Surrogate-model predictions for known or invented materials

[ML-r2SCAN] FeNaS18Si3Y7 (space group P-1): predicted electronic band gap = 0.8 eV
[ML-r2SCAN] BF11FeNiP2Sr (space group Pmm2), temp. 300 K: phonon thermal conductivity of the isotopically pure crystal = 0.9 W/m-K
[ML-r2SCAN with HSE06's shift] amorphous Hf76Ni15Si9 oxide (remark: a learned potential made the glass; this method failed a lab check): predicted optical gap E_opt from Tauc extrapolation = 5.0 eV
[ML-r2SCAN] SrGaAsTe (space group Cmc21): electron effective mass m* = 0.16 m_e